# A fitted model's guesses for known or invented materials

formula, functional, remark, result
GaSb0.3125As0.6875/Zn0.1875Mg0.8125S0.625Te0.375 heterostructure on a (110) ZnTe substrate, ML-HSE06 with spin–orbit coupling, this method failed a lab check, valence band discontinuity ΔEv (positive if higher in GaAs0.6875Sb0.3125) 1.30 eV
amorphous As17Se42Te33S8, ML-r2SCAN, a learned potential made the glass, dielectric constant κ (static) 18.6